Machine-learning estimates, not calculations

Crystal & Symmetry & System & Theory & Remark & ε(+/2+) − E$_v$ [eV] \\
\hline
wurtzite GaN & P6$_3$mc & In replacing Ga adjacent to an interstitial Cr atom & estimated HSE06 & shallow levels aren't counted & 1.66 \\